Compound  Space group  Theory  Static permittivity
Cu2Lu8O21  #12  ML-r2SCAN  15.7
Y2TiO5  #62  ML-r2SCAN  15.2
Na2CuP  Cmcm  ML-r2SCAN+rVV10  14.2
KZr3ScGe3O14  #9  ML-PBE0  12.8
K7Rb16InTc8O32  I-4  ML-r2SCAN and HSE06  9.6
AuSeO4  #61  ML-r2SCAN and r2SCAN+rVV10  6.6
Tl2CdCl4  #11  ML-r2SCAN and r2SCAN+rVV10  14.7
CuFeGe2O6  C2/c  ML-r2SCAN+U and HSE06  9.5
La4NS3Cl3  R3  ML-r2SCAN  17.2
Rb3BeF5  I4/mcm  ML-r2SCAN  6.51
ZnGaVO4  #74  ML-r2SCAN+U and HSE06  11.0
Rb2CuW2O8  #2  ML-r2SCAN and HSE06  8.4
MgCr3CF15  P-1  ML-r2SCAN+U and HSE06  5.00
RaRh2(P2O7)2  #2  ML-r2SCAN  7.2
NaLi3MnH6  #166  ML-r2SCAN  10.2
Cs8Na7Sb7P  #12  ML-r2SCAN and r2SCAN+rVV10  11.7
Li6ZnGaP7S18O  #14  ML-r2SCAN  8.5
Al2HfS5  #160  ML-r2SCAN and r2SCAN+rVV10  14.2
manganese gallium sulfide  #121  ML-r2SCAN+D4  8.5
SrSn3Te4  #58  ML-r2SCAN+U and HSE06  68
CaLuTaO5  #15  ML-r2SCAN  26.6
calcium metaniobate  #60  ML-HSE06  18.4
Ba2GeF8  #148  ML-r2SCAN  8.8
AsVO5  #19  ML-r2SCAN+rVV10  10.0
Na2IrH2F8  C2/m  ML-r2SCAN and HSE06  4.98
Hf2SeO3  P-3m1  ML-r2SCAN and r2SCAN+rVV10  18.5
HfGeS4  #12  ML-r2SCAN and r2SCAN+rVV10  18.7
Na2PdH4  #139  ML-r2SCAN  6.45
Ba2Hf6O11N2  #8  ML-r2SCANh  20.8
AgInSi2As4  #82  ML-r2SCANh  13.8
Li7P3S11  #2  ML-r2SCAN  7.2
lanthanum sesquitelluride  #9  ML-r2SCAN  23.6